Estimated by a model fitted to DFT

wurtzite BeO (P6_3mc), pair made of a substitutional Ga impurity at the Be site and a Be vacancy defect by ML-estimated HSE06 (remark: shallow levels aren't counted) => ε(1+/2+) − Ev 0.43 eV
Ge, pair made of a substitutional N dopant and a substitutional Te dopant by surrogate HSE06 => binding energy of the complex (energy cost of separating the pair) for neutral pair from neutral constituents 2.14 eV
β-Ga2O3 (C2/m), F on O's site next to Se on O's site by surrogate HSE06 => binding energy of the complex (energy cost of separating the pair) for F_O¹⁺ + Se_O⁰ -> (F_O-Se_O)¹⁺ 0.17 eV
α-Al2O3, pair made of a substitutional Cl impurity at the O site and vanadium at an interstitial site by ML-HSE06 => binding energy of the complex (energy cost of separating the pair) for neutral pair from neutral constituents 1.93 eV
h-BN (P6_3/mmc), pair made of a substitutional Cd impurity at the B site and a substitutional Cd impurity at the B site by ML-predicted HSE06 => binding energy of the complex (energy cost of separating the pair) for Cd_B¹⁻ + Cd_B⁰ -> (Cd_B-Cd_B)¹⁻ 0.57 eV
4H-SiC, pair made of a substitutional Mg impurity at the Si site and a substitutional Sn impurity at the C site by ML-HSE06 (remark: shallow levels aren't counted) => ε(1−/0) − Ev 1.78 eV
cubic Y2O3 (Ia-3), Ca on Y's site next to interstitial Ni by surrogate HSE06 (remark: shallow levels aren't counted) => Ec − ε(1−/0) 2.16 eV
AlN, pair made of a substitutional Li impurity at the Al site and a substitutional Se impurity at the N site by surrogate HSE06 (remark: shallow levels aren't counted) => ε(1−/1+) − Ev 1.59 eV
ZrHfO4 (Pc), pair made of a substitutional In impurity at the Zr site and a substitutional Re impurity at the Zr site, chemically ordered alloy by ML-HSE06 => binding energy of the complex (energy cost of separating the pair) for In_Zr¹⁻ + Re_Zr⁰ -> (In_Zr-Re_Zr)¹⁻ 0.06 eV
Cu2O (Pn-3m), migration of the Al interstitial, cuprite, q=+3 by estimated r²SCAN => migration barrier 0.74 eV
GaAs, pair made of a substitutional Hf impurity at the Ga site and a substitutional Zr impurity at the Ga site by ML-predicted HSE06 (remark: shallow levels aren't counted) => Ec − ε(0/2+) 0.08 eV
SiGe (F-43m), migration of the I interstitial, ordered zinc-blende, q=+1 by ML-estimated HSE06 => migration barrier 1.87 eV
monoclinic ZrO2 (P21/c), W on Zr's site next to interstitial Fe by ML-estimated HSE06 => binding energy of the complex (energy cost of separating the pair) for W_Zr⁰ + Fe_i¹⁺ -> (W_Zr-Fe_i)¹⁺ 0.38 eV
argutite (GeO2), pair made of a substitutional Ca impurity at the Ge site and a substitutional Ca impurity at the Ge site by ML-predicted HSE06 => binding energy of the complex (energy cost of separating the pair) for EF at midgap -0.55 eV
ZnO (P63mc), Al migration by the interstitial mechanism, wurtzite, charge +1 by ML-r²SCAN => migration barrier 1.1 eV
MgO, pair made of a substitutional B impurity at the Mg site and a substitutional Y impurity at the Mg site by surrogate HSE06 => binding energy of the complex (energy cost of separating the pair) for B_Mg²⁻ + Y_Mg⁰ -> (B_Mg-Y_Mg)²⁻ 1.84 eV